Task: estimate the ML-HSE06 + SOC result for the interface of GaAs0.3125Sb0.6875 with Al0.875Ga0.125As0.4375Sb0.5625, strained to GaAs (001) (remark: this method failed a lab check).
Answer: electron barrier from GaAs0.3125Sb0.6875 into Al0.875Ga0.125As0.4375Sb0.5625 -0.15 eV